Machine-learning estimates, not calculations

| Formula | Case | Method | Complex binding energy, Be_Hf(-1) + O_i(0) → Be_Hf–O_i(-1) [eV] |
|---|---|---|---|
| monoclinic HfO2 | Be on Hf's site next to interstitial O | estimated HSE06 | 1.49 |